interface between V(110) and rutile-type SiO2(100) | ML-r2SCAN+rVV10 with HSE06 band edges | n-type barrier height 3.0 eV
interface between TiAl(101) and baddeleyite-type HfO2(111) | ML-r2SCAN+rVV10 with HSE06 band edges | n-type barrier height 1.4 eV
V(110) on BeAl2O4(101) (olivine structure) | ML-r2SCAN+rVV10 with HSE06 band edges | n-type barrier height 3.8 eV
K(110) on NaTaO3(010) (orthorhombic perovskite structure) | ML-r2SCAN+rVV10 with HSE06 band edges | n-type barrier height -0.1 eV
interface between Au(001) and NaCl(110) | ML-r2SCAN+rVV10 with HSE06 band edges | n-type barrier height 3.4 eV
interface between Zn(0001) and NaTaO3(001) | ML-r2SCAN+rVV10 with HSE06 band edges | n-type barrier height 0.1 eV
Cu(111) on YTaO4(−111) (M′-fergusonite structure) | ML-r2SCAN+rVV10 with HSE06 band edges | n-type barrier height 1.8 eV
interface between Sb(0001) and ZnWO4(010) | ML-r2SCAN+rVV10 with HSE06 band edges | n-type barrier height 0.9 eV
interface between Pd(111) and K-terminated KMgF3(001) | ML-r2SCAN+rVV10 with HSE06 band edges | n-type barrier height 5.9 eV
interface between Zn(0001) and Ca-terminated CaSnO3(010) | ML-r2SCAN+rVV10 with HSE06 band edges | n-type barrier height 0.6 eV
interface between Ga(010) and CaO(001) | ML-r2SCAN+rVV10 with HSE06 band edges | n-type barrier height 2.9 eV
interface between Nb(110) and corundum-type In2O3(0001) | ML-r2SCAN+rVV10 with HSE06 band edges | n-type barrier height -0.7 eV